Approximate values from a learned model (not first-principles results):

Within ML-DD-RSH-CAM, a Te-on-Mg antisite (TeMg) in Mg$_{2}$TePo (I-42d, #122) (remark: further charges may be stable) is found to have a (0/-1) charge transition level above the VBM of 1.88 eV.
N on the Te site (NTe) in Ge$_{3}$TeSe$_{2}$ (P3m1, #156) was studied in ML-hybrid DFT (HSE06) (remark: further charges may be stable), where its (0/-1) charge transition level above the VBM equals 0.00 eV.
Within ML-DD-RSH-CAM, As on the S site (AsS) in InAgTeS (Cc, #9) (remark: further charges may be stable) is found to have a (0/-1) charge transition level above the VBM of 0.71 eV.
Within ML-hybrid DFT (HSE06), Ba vacancy in BaCuScSe3 (Cmcm) (remark: further charges may be stable) is found to have a (0/-1) charge transition level above the VBM of 0.01 eV.
Within ML-r²SCAN with HSE06 band edges, C on As's site in BeSnAs2 (I-42d) (remark: further charges may be stable) is found to have a (0/-1) charge transition level above the VBM of 0.01 eV.
A F self-interstitial ($\mathrm{F_{i}}$) in TaCsF$_{6}$ (R-3, #148) was studied in ML-r²SCAN with HSE06 band edges (remark: further charges may be stable), where its (0/-1) charge transition level above the VBM equals 3.10 eV.
An As monovacancy (VAs) in ZnSiAsP (I2$_{1}$2$_{1}$2$_{1}$, #24) was studied in ML-DD-RSH-CAM (remark: further charges may be stable), where its (0/-1) charge transition level above the VBM equals 0.92 eV.
Within ML-r²SCAN+rVV10 with HSE06 band edges, Na on Ca's site in AgCa2GaTe4 (I-42m) (remark: further charges may be stable) is found to have a (0/-1) charge transition level above the VBM of 0.27 eV.
Zn vacancy in Zn2AlInSe4 (I-4) was studied in ML-r²SCAN with HSE06 band edges (remark: further charges may be stable), where its (0/-1) charge transition level above the VBM equals 0.39 eV.
Within ML-r²SCAN+rVV10 with HSE06 band edges, O on the I site (OI) in Cd$_{2}$PbI$_{6}$ (R-3, #148) (remark: further charges may be stable) is found to have a (0/-1) charge transition level above the VBM of 0.72 eV.
Within ML-DD-RSH-CAM, O on the Ge site (OGe) in Ge$_{3}$N$_{4}$ (Fd-3m, #227) (remark: further charges may be stable) is found to have a (0/-1) charge transition level above the VBM of 2.44 eV.
Within ML-r²SCAN with HSE06 band edges, Al on the Si site (AlSi) in Cu$_{2}$SiSe$_{3}$ (Cc, #9) (remark: further charges may be stable) is found to have a (0/-1) charge transition level above the VBM of 0.04 eV.
N on the Te site (NTe) in SnBaTeIF (P4/nmm, #129) was studied in ML-hybrid DFT (HSE06) (remark: further charges may be stable), where its (0/-1) charge transition level above the VBM equals 0.09 eV.
Li on the Sr site (LiSr) in CuSr$_{2}$O$_{2}$Br (R-3m, #166) was studied in ML-r²SCAN with HSE06 band edges (remark: further charges may be stable), where its (0/-1) charge transition level above the VBM equals 1.49 eV.
Within ML-r²SCAN with HSE06 band edges, a Li monovacancy (VLi) in CaLi$_{4}$P$_{2}$ (R-3m, #166) (remark: further charges may be stable) is found to have a (0/-1) charge transition level above the VBM of 0.03 eV.
Within ML-hybrid DFT (HSE06), Ni on the O site (NiO) in ZnGe$_{3}$O$_{6}$ (Cmmm, #65) (remark: further charges may be stable) is found to have a (0/-1) charge transition level above the VBM of 1.34 eV.
In on the Mg site (InMg) in kieserite (MgSO$_{4}$·H$_{2}$O) was studied in ML-hybrid DFT (HSE06) (remark: further charges may be stable), where its (0/-1) charge transition level above the VBM equals 5.50 eV.
N on the O site (NO) in SrSeO$_{3}$ (P2$_{1}$/m, #11) was studied in ML-DD-RSH-CAM (remark: further charges may be stable), where its (0/-1) charge transition level above the VBM equals 3.13 eV.
Ca on the As site (CaAs) in AlAs (F-43m, #216) was studied in ML-DD-RSH-CAM (remark: further charges may be stable), where its (0/-1) charge transition level above the VBM equals 1.42 eV.
Within ML-hybrid DFT (HSE06), C on the O site (CO) in Cu$_{2}$CaO$_{4}$ (I4$_{1}$/a, #88) (remark: further charges may be stable) is found to have a (0/-1) charge transition level above the VBM of 2.06 eV.
Within ML-hybrid DFT (HSE06), N on the O site (NO) in β-ZnC$_{2}$O$_{4}$ (remark: further charges may be stable) is found to have a (0/-1) charge transition level above the VBM of 1.93 eV.
Within ML-hybrid DFT (HSE06), Al on the Sn site (AlSn) in SnIn$_{2}$O$_{4}$ (P-3, #147) (remark: further charges may be stable) is found to have a (0/-1) charge transition level above the VBM of 1.13 eV.
Within ML-hybrid DFT (HSE06), a Bi-on-Zn antisite (BiZn) in BiZnLa$_{3}$S$_{7}$ (P6$_{3}$, #173) (remark: further charges may be stable) is found to have a (0/-1) charge transition level above the VBM of 1.94 eV.
Cd on the Au site (CdAu) in Au$_{2}$Se$_{3}$O$_{10}$ (Cmc2$_{1}$, #36) was studied in ML-r²SCAN+rVV10 with HSE06 band edges (remark: further charges may be stable), where its (0/-1) charge transition level above the VBM equals 1.27 eV.